Crystal; Space group; System; Theory; Remark; Result
Ca0.5Pb0.5HfO3/SrZr0.75Hf0.25O3 on BaZr0.75Ti0.25O3(001); -; -; an ML model of a dielectric-dependent hybrid + spin-orbit coupling; this method failed a lab check; ΔEv (first layer relative to the second layer) 1.35 eV
W2NiCrO8; P42/mnm, #136; -; ML-r²SCAN+U; without LO-TO splitting; maximum zone-center phonon frequency (no LO-TO splitting) 879 cm⁻¹
NiPrO4; P42/mbc, #135; -; ML-HSE06 hybrid DFT; 4f levels left out; estimated bandgap 1.89 eV
PbRuS3; Pnma; (001) surface; ML-RPBE; -; O adsorption energy (RPBE) 1.41 eV
non-crystalline In56P40O4 (2.838 g/cm3); -; -; ML-r2SCAN meta-GGA; a learned potential made the glass; DC dielectric constant 21.3
InTaCl3; R-3; -; ML-r²SCAN+rVV10; -; K0 20.9 GPa
Nb2Sr3SeO9; P-3m1, #164; -; ML-r²SCAN+U; without LO-TO splitting; maximum zone-center phonon frequency (no LO-TO splitting) 837 cm⁻¹
mercury titanate (HgTiO3); R-3, #148; -; ML-r2SCAN meta-GGA; -; average linear thermal expansion coefficient at room temperature 8.6 10⁻⁶/K
Ni3Sn4 on top of CdZnTe2(110); -; -; ML-r²SCAN with HSE06 band edges; this method failed a lab check; n-type Schottky barrier 0.70 eV
Zn2MgS3(011) slab; Fdd2, #43; from the bulk band edges; ML-r²SCAN+rVV10; -; IP 6.56 eV
Ag6In2TiMg8(01-18) slab; R3m, #160; -; ML-r2SCAN meta-GGA; -; surface formation energy 0.88 J/m²
TiFeBi2S6; R3, #146; -; ML-r²SCAN+rVV10; -; K0 62 GPa
SnSc2Zn4Ca; Pmc21, #26; -; ML-r2SCAN meta-GGA; -; unscreened plasma frequency 2.92 eV
Pb3MnTe4; Pm-3m; -; ML-r²SCAN+rVV10; -; hole effective mass 0.174 m0
ScAs on Si(110), with segregated Ba; -; -; ML-r2SCAN meta-GGA; -; interfacial energy σ 0.88 J/m²
TaCr3C3I; Pm; -; ML-r2SCAN meta-GGA; -; electron-phonon resistivity at 300 K 81 micro-ohm cm
AuBeV2; P4/mmm, #123; -; ML-r2SCAN meta-GGA; -; shear elastic modulus 69 GPa
CuGa2O4(001) slab; I4/mmm, #139; from the bulk band edges; ML-r2SCAN meta-GGA; -; IP 7.21 eV
WUO6; P21, #4; -; ML-r²SCAN+U; -; high-frequency dielectric constant ε∞ 4.84
Ca2CuB2O6; C2/m, #12; -; ML-r2SCAN meta-GGA; -; hole effective mass 4.5 m0
PdBi2 on top of BeTe(001); -; -; ML-r2SCAN meta-GGA; -; interfacial energy σ 0.60 J/m²
Li14Sr14CsSe21S; R-3m, #166; -; ML-r²SCANh; without LO-TO splitting; maximum zone-center phonon frequency (no LO-TO splitting) 387 cm⁻¹
Al(111) [Fm-3m] contact on GaBO3(10-14) [R-3c]; -; -; ML-r²SCAN+rVV10 with HSE06 band edges; this method failed a lab check; n-type Schottky barrier 1.50 eV
Sr2(HPO3)3·H2O(100) slab; C2/c, #15; from the bulk band edges; ML-r2SCAN meta-GGA; -; IP 7.40 eV
IrLa deposited on HfSiO4, interfacial oxygen 4.5 nm⁻²; -; -; ML-r2SCAN meta-GGA; "a learned potential made the glass; this method failed a lab check"; effective gate work function φm,eff 3.82 eV
HfNiO3; R3c, #161; -; ML-r²SCAN+U; -; estimated bandgap 4.09 eV
FeBeSe4; Cmmm, #65; -; ML-r2SCAN meta-GGA; -; formation energy from the elements -0.29 eV per atom
Ti2MgCaTe2O12(110) slab; C2/c, #15; from the bulk band edges; ML-r2SCAN meta-GGA; -; IP 7.84 eV
a-SiO2/a-HfO2 (oxide layer: 75% Al + 25% Sc); -; -; ML-r2SCAN meta-GGA; "a learned potential made the glass; this method failed a lab check; the HfO2 is largely crystalline"; Vt shift 0.070 V
lanthanum vanadate (LaVO4); I41/amd, #141; -; ML-r2SCAN meta-GGA; -; electronic part of the relative permittivity at the r²SCAN level 3.86
La2InPd3PbO5; I4/m; -; ML-r2SCAN meta-GGA; -; unscreened plasma frequency 2.94 eV
vanadium oxyphosphate (VO(PO4)); Imm2, #44; (001)-oriented surface, from the bulk band edges; ML-HSE06 hybrid DFT; -; IP 9.57 eV